Estimates from a network trained on simulations for materials that may not exist.

Formula  Symmetry  System  Functional  Formation energy [eV]
Sc3CoGe2  P4/mmm  neutral vacancy on the Sc sublattice (V(Sc)), under scandium-rich conditions  ML-r²SCAN  1.82
Hf2AlC  P63/mmc  neutral vacancy on the Al sublattice (V(Al)), under aluminum-rich conditions  ML-r²SCAN  2.98
Sc4BC4  I4/mmm  neutral vacancy on the C sublattice (V(C)), under carbon-rich conditions  ML-r²SCAN  0.09
AcY2ScP4  P2/c  neutral vacancy on the Y sublattice (V(Y)), under yttrium-rich conditions  ML-r²SCAN  7.20